Estimated by a model fitted to DFT

| formula | theory | interfacial work of separation [J/m^2] |
|---|---|---|
| GaAs(111)A [F4̄3m] deposited on ThO₂(111) [Fm3̄m] | ML-estimated r2SCAN+rVV10 | 1.2 |